Within ML-r2SCAN+rVV10 with HSE06 band edges, single-layer GaS contacted by TaN(100) (remark: this method failed a lab check) is found to have an electron injection barrier of 0.7 eV.